Formula, Symmetry, Method, Estimated lowest direct bandgap [eV]
B18H16O6, P-1, ML-r2SCAN+rVV10, 4.4
AgAlO(SO4), No. 15, ML-HSE06 hybrid DFT, 4.5